Learned estimates of DFT results for materials that may not exist.

ML-DFT-r2SCAN run on Sc2LaIrN4 in Pmn21, No. 31 finished: electron effective mass = 1.42 m_e
ML-r2SCAN+rVV10 run on B5H4BrNO3S in P21/c, No. 14 finished: electron effective mass = 3.0 m_e
ML-r2SCAN+rVV10 run on La4C3 in I-43d, No. 220 finished: electron effective mass = 0.41 m_e
ML-r2SCAN+rVV10 run on Tl6Te5H4Se in Cmcm, No. 63 finished: electron effective mass = 0.254 m_e
ML-r2SCAN+rVV10 run on C14H10O2S4 in P-1 finished: electron effective mass = 3.5 m_e
ML-r2SCAN+rVV10 run on CsLi2As in Pmmn, No. 59 finished: electron effective mass = 0.273 m_e
ML-r2SCAN+rVV10 run on MgIn2As4S7 in I-42m, No. 121 finished: electron effective mass = 0.59 m_e
ML-r2SCAN+U run on BaGd4Cr4TiO15 in C2/c, No. 15 finished: electron effective mass = 5.5 m_e
ML-r2SCAN+rVV10 run on Ca4Sb2O in I4/mmm, No. 139 finished: electron effective mass = 0.29 m_e
ML-DFT-r2SCAN run on Ag6HgAl6O13 in Pc, No. 7 finished: electron effective mass = 0.49 m_e
ML-DFT-r2SCAN run on Rb2LiCrH6 in P-3m1, No. 164 finished: electron effective mass = 1.33 m_e
ML-r2SCAN+rVV10 run on C12H8ClPO2S2 in P-1 finished: electron effective mass = 6.1 m_e